La2LiO6Os (100) (space group P21/c, No. 14) by ML-DFT-r2SCAN → filled surface states above valence top 0.209 eV
O5PTe (010) (space group Cc, No. 9) by ML-r2SCAN+U → filled surface states above valence top 0.256 eV